Surrogate-model predictions

litharge-type SnO, La on the Sn sublattice in the first coordination shell of a single H interstitial / ML-HSE06 (remark: shallow levels aren't counted) / transition level above valence band (+2/0) 0.12 eV
fluorite CeO2, Ta_Ce-Cl_i complex / ML-estimated HSE06 (remark: shallow levels aren't counted) / 0/-1 charge-state transition energy above the VBM 3.27 eV
monoclinic HfO2 (P21/c), Be interstitial adjacent to the Na_Hf substitutional defect / ML-estimated HSE06 (remark: shallow levels aren't counted) / +2/+1 charge-state transition energy above the VBM 0.31 eV
β-Si3N4 (P63/m), C on N's site next to Sn on Si's site / ML-estimated HSE06 (remark: shallow levels aren't counted) / thermodynamic charge transition level (0/-1) from the valence band 2.06 eV
crystalline InGaZnO4, with Ga and Zn ordered in rows, As_O-W_Ga complex / ML-predicted HSE06 (remark: shallow levels aren't counted) / transition level above valence band (+8/+6) 0.27 eV
α-quartz SiO2, nearest-neighbour configuration of N on the O sublattice and Cu substituting for Si / ML-estimated HSE06 (remark: shallow levels aren't counted) / -1/-2 ionization level above the VBM 4.5 eV
alpha-quartz GeO2 (P3121), S on O's site next to S on O's site / ML-HSE06 (remark: shallow levels aren't counted) / energy of the +1/0 transition above the valence band top 2.26 eV
wurtzite AlN (P63mc), Na_i defect and one As atom in place of a host N atom on neighbouring sites / ML-estimated HSE06 (remark: shallow levels aren't counted) / +4/+3 ionization level above the VBM 0.09 eV